Ca5Ga2As6 [Pbam], Ge replacing As (Ge(As)), growth conditions most conducive to defect formation by ML-r²SCAN with HSE06 band edges (remark: further charges may be stable) => formation energy ΔEf with the Fermi level at the center of the bandgap 0.55 eV
Mg4P6N12S [I-43m], F on S's site, in the growth that favours it most by ML-r²SCAN with HSE06 band edges (remark: further charges may be stable) => formation energy ΔEf with the Fermi level at the center of the bandgap 0.74 eV